glassy Ta₀.₅₁Hf₀.₃₈Mg₀.₁₁Ox was studied in ML-r2SCAN with HSE06's shift (remark: a learned potential made the glass; this method failed a lab check), where its predicted Tauc optical gap equals 4.9 eV.

glassy ZrTeOx (Zr:Te = 52:48) was studied in ML-r2SCAN with HSE06's shift (remark: a learned potential made the glass; this method failed a lab check), where its predicted Tauc optical gap equals 3.9 eV.

glassy TiHfSiOx (Ti:Hf:Si = 70:22:8) was studied in ML-r2SCAN with HSE06's shift (remark: a learned potential made the glass; this method failed a lab check), where its predicted Tauc optical gap equals 4.1 eV.

Within ML-r2SCAN with HSE06's shift, amorphous Al45N19Y18Hf18 oxide (remark: a learned potential made the glass; this method failed a lab check) is found to have a predicted Tauc optical gap of 4.6 eV.